Estimated by a model fitted to DFT

diamond cubic Si (space group Fd-3m), Pt on Si's site next to interstitial Co / estimated hybrid DFT (HSE06) / pairing energy for Fermi level in the middle of the gap (positive if bound) 0.72 eV
monoclinic HfO2 (space group P21/c), Cd on Hf's site next to La on Hf's site / surrogate hybrid DFT (HSE06) / pairing energy for (Cd_Hf-La_Hf)⁻¹ from Cd_Hf⁰ + La_Hf⁻¹ (positive if bound) 0.96 eV
wurtzite AlN (space group P63mc), vacancy of Al next to interstitial N / ML-predicted hybrid DFT (HSE06) (remark: shallow levels aren't counted) / trap level E_t − E_v (-3/-4) 4.79 eV
sinoite (Si2N2O), defect pair of a Nb dopant on a Si site and a F dopant on an O site / ML-predicted hybrid DFT (HSE06) (remark: shallow levels aren't counted) / trap level E_t − E_v (+1/0) 2.96 eV